ML estimates for known or invented materials (not simulated directly).

When KAlTiO₄ (potassium aluminum titanium oxide) (space group #11) is calculated with ML-DD-r2SCANH with spin-orbit coupling, the lowest direct band-to-band transition energy minus band gap in DD-r2SCANH is 0.04 eV.